Properties predicted by machine learning for possibly hypothetical materials.

titanium dioxide (110) (P4₂/mnm) on a calcium pyroniobate (110) substrate was studied in ML-r2SCAN+rVV10 with HSE06 band edges, where its valence offset (film less substrate) equals -1.18 eV.
Within ML-r²SCAN, a dilute solid solution of barium in Sn in #141 is found to have a heat of solution from its element of -1.16 eV.
Within ML-r²SCAN, the (001) AsGe₂S₃Sc₆ surface in #12 is found to have a surface energy of 1.16 J/m².
Ce(001) on Hf-ended SrHfO3(101) (orthorhombic perovskite structure) was studied in ML-r2SCAN+rVV10 with HSE06 band edges, where its electron barrier equals 1.26 eV.
Within ML-HSE06, a Hᵢ center in arsenopyrite-type RhSb₂ (remark: further charges may be stable) is found to have a transition level above valence band (+1/0) of 0.14 eV.
Within ML-r2SCANh, AgF₁₁V₂ in #140 is found to have a static dielectric constant of 7.1.
Within ML-DD-RSH-CAM, a Li_Sr center in Nb₂O₉Sc₂Sr in #36 (remark: further charges may be stable) is found to have a transition level above valence band (0/-1) of 1.91 eV.
Within ML-r2SCAN+rVV10 with HSE06 band edges, I4/m Ga2Te5(101) on Fm-3m CaF2(110) is found to have a valence offset (film less substrate) of 4.64 eV.